{"formula": "Nb3Zr on amorphous HfSiO4", "xc": "ML-r2SCAN meta-GGA", "remark": "a learned potential made the glass", "work of separation W_sep without relaxation [J/m^2]": 2.31}
{"formula": "Dy₂Y₂In₇Ag₂Pd₂", "sg": "P3", "xc": "ML-r2SCAN, quasi-harmonic to first order", "r2SCAN-calculated average linear thermal expansivity at T = 300 K [10⁻⁶/K]": 14.5}
{"formula": "film of V₃Si on F-terminated diamond(100)", "xc": "ML-r2SCAN meta-GGA", "areal energy density of the interface [J/m^2]": -1.51}
{"formula": "amorphous La51Sc28As21 oxide", "xc": "ML-r2SCAN meta-GGA", "remark": "a learned potential made the glass", "E_form [eV atom⁻¹]": -3.27}